{"formula": "Fr3SbF8", "sg": "#121", "xc": "ML-r²SCAN+U", "electron effective mass along c [m0]": 0.77}
{"formula": "Sr2Dy6MgMnCo2O15", "sg": "Immm", "xc": "ML-r²SCAN+U", "electron effective mass along c [m0]": 1.49}
{"formula": "La2Sn3O9", "sg": "#176", "xc": "ML-r2SCAN", "electron effective mass along c [m0]": 0.43}
{"formula": "CdAl2O4", "sg": "#166", "xc": "ML-r2SCAN", "electron effective mass along c [m0]": 0.45}
{"formula": "BaSrZnP2", "sg": "#36", "xc": "ML-r²SCAN+rVV10", "electron effective mass along c [m0]": 0.54}
{"formula": "Na3Li3ZnCl8", "sg": "#166", "xc": "ML-r2SCAN", "electron effective mass along c [m0]": 0.59}
{"formula": "Pa2Tl4Br7Cl7", "sg": "#164", "xc": "ML-r2SCAN", "electron effective mass along c [m0]": 30}
{"formula": "Ba2BeS3", "sg": "#154", "xc": "ML-r²SCAN+rVV10", "electron effective mass along c [m0]": 0.57}